Crystal & Symmetry & System & Method & Remark & Result \\
\hline
Li6V4Fe3N5 & Cmmm & - & ML-DFT-PBEsol & - & room-temperature resistivity 34 uOhm cm \\
CoAl(110)/YF3(111) & - & - & ML-r2SCAN+rVV10 with HSE06 band edges & - & Schottky barrier Φn 3.8 eV \\
Si0.0625Ge0.9375/Ge on Ge(001) & - & - & ML-HSE06 + SOC & this method failed a lab check & VBO (Si0.0625Ge0.9375 − Ge) 0.0 eV \\
rhombohedral Ba2NiTiO6 & R3m & - & ML-DFT-HSE06 & - & clamped-ion dielectric permittivity ε(∞) 5.7 \\
trigonal MgHfIrIn & P312 & - & ML-DFT-r2SCAN & - & bare plasma frequency ωpl 2.3 eV \\
Al3Sc(111) on HfC(110) (rock salt structure) & - & - & ML-r2SCAN+rVV10 & this method failed a lab check & interface separation energy 3.9 J m-2 \\
triclinic Na3In4Sn4Ir & P1 & In and Ir on each other's sites, charge: 0 & ML-DFT-r2SCAN & - & formation energy of a pair of neighbouring anti-site defects 1.2 eV \\
rhombohedral magnesium orthovanadate & R-3m & iron atom occupying a magnesium lattice site & ML-r2SCAN with HSE06 band edges & further charges may be stable & (+/0) thermodynamic transition level above the valence band edge 2.9 eV \\
amorphous Sb61Se14Te25 & - & - & ML-r2SCAN+rVV10 & a learned potential made the glass & E 25 GPa \\
rhombohedral Cr16Sb15NbO88 & R3m & - & ML-r2SCAN+rVV10 & - & formation energy per atom -1.6 eV/atom \\
Pm-3n Nb3Pt(100)/Pbcn BiVO4(010) interface & - & - & ML-r2SCAN+rVV10 & this method failed a lab check & work of separation per unit area 2.6 J m-2 \\
a-Ta0.9Sc0.1O2.4 & - & - & ML-r2SCAN with HSE06's shift & a learned potential made the glass; this method failed a lab check & estimated band gap energy by the Tauc method 4.7 eV \\